Neural-network predictions for real and hypothetical materials:

La2EuSiO6 (P2_1/c)
functional: ML-r2SCAN+U
phonon contribution to the Helmholtz free energy (T = 1000 K): -252 meV/atom

Sr5AsSeN3 (P6_3/mmc)
functional: ML-r2SCAN+rVV10
phonon contribution to the Helmholtz free energy (T = 1000 K): -377 meV/atom

iron yttrium oxide (FeY2O4) (I4_1/amd)
functional: ML-r2SCAN+U
phonon contribution to the Helmholtz free energy (T = 1000 K): -248 meV/atom

barium zinc oxide (Ba3Zn2O5) (C2/m)
functional: ML-r2SCAN meta-GGA
phonon contribution to the Helmholtz free energy (T = 1000 K): -346 meV/atom

scandium tin selenide (Sc2SnSe4) (Cmcm)
functional: ML-r2SCAN+rVV10
phonon contribution to the Helmholtz free energy (T = 1000 K): -450 meV/atom

Ca28PbSe8O21 (R-3)
functional: ML-r2SCAN meta-GGA
phonon contribution to the Helmholtz free energy (T = 1000 K): -295 meV/atom

Nb3SI7 (P3m1)
functional: ML-r2SCAN+rVV10
phonon contribution to the Helmholtz free energy (T = 1000 K): -455 meV/atom

silver gold iodide (AgAuI4) (P2_1/c)
functional: ML-r2SCAN+rVV10
phonon contribution to the Helmholtz free energy (T = 1000 K): -597 meV/atom

yttrium manganese sodium sulfide (Y3MnNaS7) (P6_3)
functional: ML-r2SCAN meta-GGA
phonon contribution to the Helmholtz free energy (T = 1000 K): -347 meV/atom

magnesium chromium rhodium oxide (MgCrRhO4) (Imma)
functional: ML-r2SCAN+U
phonon contribution to the Helmholtz free energy (T = 1000 K): -157 meV/atom

Ba3NbP3O (Pnma)
functional: ML-r2SCAN+rVV10
phonon contribution to the Helmholtz free energy (T = 1000 K): -397 meV/atom

ZnSn2F6 (P-1)
functional: ML-r2SCAN+U+rVV10
phonon contribution to the Helmholtz free energy (T = 1000 K): -359 meV/atom